Source of all values: a machine-learned model estimating the named method's output, not calculations or measurements. Some random noise has been added.

The estimated HSE result for the complex binding energy for neutral pair from neutral constituents (> 0 is attractive) of a carbon–hafnium defect pair (C_O–Hf_i) in α-quartz GeO2 (P3121) is 3.8 eV.
Here the pair binding energy for neutral pair from neutral constituents (isolated defects minus complex) for a vacancy–Zr defect pair (V$_{Ge}$–Zr$_{Si}$) in zinc-blende Si$_{0.5}$Ge$_{0.5}$ (F-43m, No. 216, ordered alloy) is given by estimated HSE as about 2.8 eV.
For substitutional carbon on the silicon site complexed with a tungsten interstitial (C_Si–W_i) in zinc-blende SiGe (F-43m, compositionally ordered alloy), the estimated HSE association energy (neutral pair from neutral constituents, positive if bound) is 0.17 eV.
The value we adopt for the estimated HSE pairing energy (neutral pair from neutral constituents, positive = bound) of a defect pair of the Pd interstitial and the Mo interstitial in beta-Ga2O3 is 1.1 eV.
In estimated r²SCAN, the segregation energy per atom (most stable interface position minus a position inside the semiconductor) associated with a single F interstitial at the interface between YGe and SiGe(110) (remark: an idealized interface) is -2.5 eV.
For an extra Cl atom between lattice sites placed at the La0.6Al0.4O1.5-on-Ge(001) interface (remark: an idealized interface; a learned potential made the glass), the segregation energy (best interface site versus semiconductor bulk, negative values favour pile-up) at the estimated r²SCAN level of theory is about -3.57 eV.
The estimated r²SCAN number for the segregation energy (minimum dopant energy over interface sites minus its energy within the semiconductor) of one Fe atom in an interstitial position at the interface that Si(111) forms with Sr (remark: an idealized interface) is -1.8 eV.
The binding energy of the complex (neutral pair from neutral constituents, positive if bound) obtained with estimated HSE for a defect pair of iron at the germanium position and manganese at the silicon position in zinc-blende SiGe (F-43m, no. 216, ordered alloy structure) is 1.8 eV.
Property: interfacial segregation energy (energy at the preferred interface site, taking the semiconductor interior as zero); system: an interstitial Cr atom placed at the NiGe-on-Si(111) interface (remark: an idealized interface); estimated r²SCAN value: -2.2 eV.
Estimated HSE predicts the cumulative binding energy for the Si2Bi2V cluster in Ge (remark: all defects neutral) to be 3.0 eV.
When the interface between Pt3Sn(111) and Y2Si2O7(110) containing a sheet density of 1.1e15 F atoms per cm² (remark: not checked against measurements) is treated with estimated r²SCAN, the relaxed separation work is 1.19 J m-2.
At the estimated HSE level, the pairing energy (positive means attraction) for neutral defects for Fe on Si's site next to interstitial Ta in diamond cubic Si (Fd-3m) is 2.3 eV.
For a layer of Pt(001) on a substrate of Li2O(110) with 1.1e15 H atoms per square centimetre sandwiched between them (remark: not checked against measurements), the work of adhesion (energy per area to part the interface into relaxed surfaces, leaving the impurity where the energy is lower) expected from estimated r²SCAN is about 1.4 J m-2.
In the estimated r²SCAN+rVV10 description of Ir(111) in contact with Pt-terminated PtCoO2(0001) across an interface containing S impurities at 1.3e15 cm⁻² (remark: this method has passed no lab check, and failed one on pairs that react), the relaxed work of adhesion is 2.04 J m-2.
